# ML estimates for real and hypothetical materials (not simulated directly)

When a trigonal Ga₂Ge₄Sn₆Ta₃Ti(011̄1) slab [P3m1] is calculated with ML-DFT (r2SCAN), the surface formation energy is 1.0 J/m^2.
We ran ML-DFT (r2SCAN) on an orthorhombic CaHfO(001) slab [Pmmn] and found that its surface formation energy is 0.6 J/m^2.
When orthorhombic Co₂GeHf₃Ir₂Zr₃ [Cmcm] is calculated with ML-DFT (r2SCAN), the Drude plasma frequency calculated with r2SCAN is 2.4 eV.
When SiO₂/HfO₂ (amorphous, dipole layer: Ti oxide, cation dose: 10.9×10¹⁴/cm²) is calculated with ML-DFT (r2SCAN) (remark: a learned potential made the glass; this method failed a lab check; the HfO2 is largely crystalline), the gate threshold voltage shift is -0.09 V.